Learned estimates of DFT results (not first-principles results)

[ML-r2SCAN] tetragonal MgZr(AsO₄)₂ (I4̄m2), 300 K: lattice thermal conductivity without isotope scattering = 5.1 W m-1 K-1